Estimates, from a fitted model

# ML-estimated work function [eV]; ML-estimated bulk modulus [GPa]; ML-estimated Debye temperature [K]; ML-estimated heat of formation [eV/atom]
SrLaAgS3 is 4.2, 55, 260, -1.88
H₀.₀₅Ir₀.₉₅ is 5.6, 360, 409, 0.03
Si10IOF4 is 4.6, 30, 299, -1.08
In₀.₃Zn₀.₇ is 4.1, 65, 234, -0.02
Re₃TiO₈ is 5.1, 250, 526, -2.01
Li2.07As0.2Se0.93 is 4.1, 34, 377, -1.28
Si₀.₉₅S₀.₉₄O₀.₀₆ is 5.2, 28, 334, -0.61
La₀.₉₃Sr₀.₀₇B₆ is 2.7, 170, 746, -0.54